## Sr3As4 (Fdd2, No. 43), Te-for-As substitution (TeAs), in the growth regime where the defect forms most readily
ML-r2SCAN+rVV10 with HSE06 band edges results
remark: further charges may be stable
formation energy (EF = Eg/2): 0.96 eV

## CeHf3O8 (P1), Y on Ce's site, in the growth that favours it most
ML-r2SCAN with HSE06 band edges results
remark: further charges may be stable
formation energy (EF = Eg/2): 0.05 eV

## rhombohedral Gd₃YO₆ (R3̄), substitutional manganese on the yttrium site, in the growth that favours it most
ML-r2SCAN with HSE06 band edges results
remark: further charges may be stable
formation energy (EF = Eg/2): 0.74 eV

## WO3 (P2_1/c, No. 14), interstitial H atom (H_i)
an ML model of the study of a defect (r2SCAN, against HSE06's band edges) results
remark: further charges may be stable
E_f(defect) at EF = (EV + EC)/2 for the most favorable chemical potentials: -1.03 eV

## Hf2N2S (Immm), Y on Hf's site, in the growth that favours it most
ML-r2SCAN with HSE06 band edges results
remark: further charges may be stable
formation energy (EF = Eg/2): 0.69 eV

## Ag2CdGeSe4 (I-42m), Cr on Ge's site, in the growth that favours it most
ML-r2SCAN+rVV10 with HSE06 band edges results
remark: further charges may be stable
formation energy (EF = Eg/2): 1.26 eV

## HfTaGe4O12 (P2_1, No. 4), Al-for-Ge substitution (AlGe), in the growth regime where the defect forms most readily
ML-r2SCAN with HSE06 band edges results
remark: further charges may be stable
formation energy (EF = Eg/2): -0.06 eV

## HgCdSi2As4 (I-4, No. 82), P-for-Si substitution (PSi)
an ML model of the study of a defect (r2SCAN, against HSE06's band edges) results
remark: further charges may be stable
E_f(defect) at EF = (EV + EC)/2 for the most favorable chemical potentials: 0.70 eV